crystalline Lu3AlN4 on amorphous HfO2 by ML-r²SCAN (remark: a learned potential made the glass) => unrelaxed work of separation 2.69 J/m²
LaNbO$_4$ (lanthanum niobate) (C2/c, No. 15), at a temperature of 300 K by ML-r²SCAN => isotopically pure lattice thermal conductivity 2.76 W/(m K)
Be (0001) coating on andalusite-structured Al$_2$SiO$_5$ (001) by ML-r2SCAN+rVV10 with HSE06 band edges => electron barrier 3.58 eV
Sr6Ti3CrBF27 (R-3) by ML-r²SCAN => shear modulus 23.6 GPa
Si (100) covered by TaV$_2$ by ML-r2SCAN with HSE06 band edges (remark: this method failed a lab check) => electron barrier 0.44 eV
Ba$_{0.41}$Sb$_{0.36}$Ge$_{0.23}$ glass by ML-r2SCAN+rVV10 (remark: a learned potential made the glass) => formation energy -0.69 eV/atom
ordered Ga$_{0.5}$In$_{0.5}$P(0 0 1) slab (I$\bar{4}$2d, No. 122), from the bulk band edges by ML-r²SCAN => ionization potential 5.09 eV
CoScTe(1 0 1) slab (Pnma, No. 62) by ML-r²SCAN => work function 3.42 eV
Cs$_{11}$La$_{13}$Pt$_2$S$_{23}$ (Pm, No. 6), neutral lanthanum-site vacancy, La-rich by ML-r²SCAN => formation energy 4.85 eV
AsVO$_4$(0 0 1) slab (Pnma, No. 62), from the bulk band edges by ML-r2SCAN+rVV10 => ionization potential 7.24 eV
3C-SiC (110) covered by Ti by ML-r²SCAN => interface energy 0.04 J/m²
CeSeO$_4$ (I4$_1$/amd, No. 141) by ML-r²SCAN => electron effective mass 42 m_e
HfV$_4$O$_6$(0001) slab (P$\bar{3}$1m, No. 162), from the bulk band edges by ML-r2SCAN+U => ionization potential 3.31 eV
TlYO$_3$(11$\bar{2}$1) slab (P$\bar{3}$c1, No. 165), from the bulk band edges by ML-HSE06 => ionization potential 7.03 eV
Cr (110) coating on FeB-structured TiSi (110) by ML-r2SCAN+rVV10 (remark: this method failed a lab check) => work of separation 3.51 J/m²
a-SiO$_2$/a-HfO$_2$ interface with Ce–Nb oxide interlayer (cation ratio 50:50) by ML-r²SCAN (remark: a learned potential made the glass; this method failed a lab check; the HfO2 is largely crystalline) => threshold shift -0.437 V
Ba2SrSi2O7 (I4/mmm), (110) surface by ML-r2SCAN+rVV10 => ionization potential 5.10 eV
Cu$_3$VTe$_4$ (copper vanadium telluride) (P$\bar{4}$3m, No. 215), tellurium-site vacancy by ML-HSE06 (remark: further charges may be stable) => transition level above valence band (+1/0) 0.48 eV
Ru$_3$Al$_2$Si$_3$ (P$\bar{4}$n2, No. 118) by ML-r2SCAN and r2SCAN+rVV10 => static dielectric constant 56.6
HfVN$_2$ (P4/nmm, No. 129) by ML-PBEsol => shear modulus 168 GPa
TiAl(101) on Ca-ended CaSnO3(010) (orthorhombic perovskite structure) by ML-r2SCAN+rVV10 (remark: this method failed a lab check) => work of separation 1.44 J/m²
interface of Zn$_{0.75}$Mg$_{0.25}$S$_{0.125}$Se$_{0.875}$ with Zn$_{0.5625}$Mg$_{0.4375}$Se$_{0.75}$Te$_{0.25}$ grown on MgS$_{0.9375}$Te$_{0.0625}$(110) by ML-HSE06 + SOC (remark: this method failed a lab check) => hole barrier from the first layer into the second -0.49 eV
BiLaS$_3$ (R3m, No. 160) by ML-HSE06 => electronic permittivity 7.93
ZnIn$_2$Se$_4$ (zinc indium selenide) (I$\bar{4}$, No. 82) by ML-r²SCAN => mean lattice thermal conductivity with one isotope of each element at 300 K by the Boltzmann equation in r2SCAN 5.2 W/(m K)